Values estimated by a neural network for materials that may not exist (not first-principles results)

rhombohedral CuP2C2S7N6 (R3m)
functional: ML-r²SCAN+rVV10 and HSE06
εs: 5.28

monoclinic C10H20ClNO3 (Cc)
functional: ML-r²SCAN and r²SCAN+rVV10
εs: 3.71

trigonal LiCeZnAs2 (P3m1)
functional: ML-r²SCANh
εs: 21.0

monoclinic Mg2Be4CdTe7 (C2)
functional: ML-r²SCAN+rVV10
εs: 8.7

orthorhombic SiOS (Ima2)
functional: ML-r²SCAN and r²SCAN+rVV10
εs: 4.27

tetragonal Mg2TeS (I-42d)
functional: ML-DFT (r2SCAN)
εs: 7.2

HfTeO4 (P-4b2)
functional: ML-DFT (r2SCAN)
εs: 28.5

monoclinic Mg(TiO)2(PO4)2 (C2/m)
functional: ML-r²SCAN+U and HSE06
εs: 12.3

monoclinic Mg2AlF7 (C2)
functional: ML-DFT (r2SCAN)
εs: 5.39

rhombohedral YAg3S3 (R-3)
functional: ML-DFT (r2SCAN)
εs: 16.9

orthorhombic Mn2O(SbO4) (Pnma)
functional: ML-r²SCAN+U and HSE06
εs: 13.2

orthorhombic LiSrP (Pnma)
functional: ML-r²SCAN and r²SCAN+rVV10
εs: 16.1

Y3Ag4ScS8 (I41/amd)
functional: ML-DFT (r2SCAN)
εs: 25.0

Hf4As2Se3O19 (P1)
functional: ML-DFT (r2SCAN)
εs: 9.4

monoclinic Li2Cu3F8 (C2/m)
functional: ML-r²SCAN and HSE06
εs: 5.74

monoclinic Na4Os3ClF20 (P2_1)
functional: ML-r²SCAN and HSE06
εs: 5.10

Mg3Ca2N3F (P21/m)
functional: ML-hybrid DFT (HSE06)
εs: 16.3

triclinic Zn2(AsO4)(OH) (P-1)
functional: ML-DFT (r2SCAN)
εs: 7.9

orthorhombic YAg(SO4)2 (Pnma)
functional: ML-DFT (r2SCAN)
εs: 9.1

K3InF8 (P1)
functional: ML-PBEsol+U
εs: 6.9

monoclinic strontium azide (C2)
functional: ML-DFT (r2SCAN)
εs: 6.53

HoAsO4 (C2/c)
functional: ML-DFT (r2SCAN)
εs: 11.5

monoclinic K3Nd3P4S16 (C2/c)
functional: ML-r²SCAN and r²SCAN+rVV10
εs: 9.1

triclinic TlLaGeS4 (P-1)
functional: ML-r²SCAN and r²SCAN+rVV10
εs: 15.3